Estimated by a model fitted to DFT

crystal  theory  remark  interfacial work of separation [J m-2]
interface between Au(111) and OsO2(101)  surrogate r2SCAN+rVV10  this method has passed no lab check, and failed one on pairs that react  1.4
film of oP10-CrB4(100) on orthorhombic PtSi(100)  surrogate r2SCAN+rVV10  -  3.7
film of hexagonal NbN(10-10) on orthorhombic PdSi(111)  surrogate r2SCAN+rVV10  -  1.9
film of hexagonal Tm(0001) on rhombohedral Al2O3(01-12)  surrogate r2SCAN+rVV10  this method failed a lab check: work of separation  2.1
film of cubic Ni3Ge(100) on cubic BAs(100)  surrogate r2SCAN+rVV10  this method failed a lab check: work of separation  4.1
interface between Nb(110) and NiSi(210)  surrogate r2SCAN+rVV10  this method has passed no lab check, and failed one on pairs that react  3.7
Pm-3m CsPbF3(100) on I-42m Zr3GeO8(001)  surrogate r2SCAN+rVV10  -  1
film of monoclinic TaTe2(20-1) on cubic NaF(100)  surrogate r2SCAN+rVV10  this method failed a lab check: work of separation  0.2
film of orthorhombic Ni3B(001) on orthorhombic InOF(100)  surrogate r2SCAN+rVV10  this method failed a lab check: work of separation  2.3
film of bcc Na(100) on tetragonal BaO2(001)  surrogate r2SCAN+rVV10  this method failed a lab check: work of separation  0.5
film of hexagonal ZnS(10-10) on wurtz-stannite Cu2CdSiS4(010)  surrogate r2SCAN+rVV10  -  0.6
film of cubic ZrRh3(110) on kagome CoSn(10-10)  surrogate r2SCAN+rVV10  -  3.5
P-3m1 Ta2C(01-11) on C2/m CoGe(100)  surrogate r2SCAN+rVV10  -  3.9
film of cubic ZrIr3(100) on trigonal CaZn2As2(10-11)  surrogate r2SCAN+rVV10  this method failed a lab check: work of separation  3
film of hexagonal TaSi2(0001) on hexagonal HfB2(0001)  surrogate r2SCAN+rVV10  -  5.2
film of cubic ZrN(100) on tetragonal Mo5Si3(100)  surrogate r2SCAN+rVV10  -  3
film of C40 NbGe2(10-10) on tetragonal FePt(001)  surrogate r2SCAN+rVV10  -  3.9
film of tetragonal MoO2(001) on tetragonal BaMoO4(001)  surrogate r2SCAN+rVV10  this method failed a lab check: work of separation  1.1
film of fcc Cu(110) on WC-type ZrTe(10-10)  surrogate r2SCAN+rVV10  -  1.3
film of C15 MgCu2(100) on cubic BAs(100)  surrogate r2SCAN+rVV10  this method failed a lab check: work of separation  2.1
film of orthorhombic KAuO2(010) on cubic GaAs(110)  surrogate r2SCAN+rVV10  -  0.2
Pm-3m VTc(111) on P42/nmc HfO2(101)  surrogate r2SCAN+rVV10  this method failed a lab check: work of separation  2.1
Au(001) on Si-ended La2SiO5(010) (X1 oxyorthosilicate structure)  surrogate r2SCAN+rVV10  this method failed a lab check: a work of adhesion's change between two substrates  0.7
film of β-Mo2N(001) on cubic MgPd(110)  surrogate r2SCAN+rVV10  -  2.7
film of B2 TiRe(100) on stannite Cu2CdGeTe4(001)  surrogate r2SCAN+rVV10  this method failed a lab check: work of separation  2.8
interface between Y(0001) and YSi(010)  surrogate r2SCAN+rVV10  this method has passed no lab check, and failed one on pairs that react  1.9
film of rhombohedral BaGeF6(01-12) on ferroelectric orthorhombic HfO2(110)  surrogate r2SCAN+rVV10  -  1.7
Pnma IrGe(101) on Fdd2 Ag2O3(110)  surrogate r2SCAN+rVV10  this method failed a lab check: work of separation  3.8
film of rhombohedral Pt2Te3(0001) on rhombohedral KPrO2(0001)  surrogate r2SCAN+rVV10  this method failed a lab check: work of separation  0.3
film of D0a TaNi3(010) on cubic MgPd(100)  surrogate r2SCAN+rVV10  -  3.8
film of monoclinic TaSe3(001) on C15 ScNi2(100)  surrogate r2SCAN+rVV10  -  2.5
film of monoclinic Ni3Sn4(100) on tetragonal CaMoO4(101)  surrogate r2SCAN+rVV10  this method failed a lab check: work of separation  1